Estimated by a model fitted to DFT

{"compound": "bulk hexagonal BN", "system": "Se-on-N substitution and an interstitial Cl atom side by side", "method": "ML-estimated HSE06", "binding energy with the Fermi level at the valence band's top [eV]": -1.11}
{"compound": "zinc-blende GaP", "system": "Ca on Ga's site next to Sr on Ga's site", "method": "ML-predicted HSE06", "pair binding energy at total charge -1 [eV]": 0.11}
{"compound": "monoclinic HfO2", "space_group": "P21/c", "system": "tellurium at an oxygen site next to a vacant oxygen site", "method": "surrogate HSE06", "association energy for Te_O(0) + v_O(+2) → Te_O–v_O(+2) [eV]": 1.82}
{"compound": "InGaZnO4", "space_group": "P2/m", "system": "complex of Mn substituting for Ga and N substituting for O, an ordered alloy", "method": "ML-estimated HSE06", "binding energy for all-neutral constituents [eV]": 0.07}
{"compound": "α-quartz SiO2", "system": "single Y atom replacing Si next to a vacant O site", "method": "ML-predicted HSE06", "equilibrium binding energy at mid-gap [eV]": 2.03}
{"compound": "zinc-blende InP", "system": "Fe_In-Sn_In complex", "method": "ML-HSE06", "binding energy (positive if they attract) (between neutral defects) [eV]": 0.94}
{"compound": "zinc-blende SiGe", "space_group": "F-43m", "system": "substitutional As on the Ge sublattice next to an extra, interstitial H atom, an ordered alloy", "method": "ML-HSE06", "binding energy (attraction positive) for As_Ge(+1) + H_i(-1) → As_Ge–H_i(0) [eV]": 0.65}
{"compound": "β-Ga2O3", "space_group": "C2/m", "system": "nearest-neighbour pair of Lu at a site normally held by Ga and a single Mo atom replacing Ga", "method": "estimated HSE06", "Fermi-level-dependent binding energy at the host's own trapped hole's level [eV]": 0}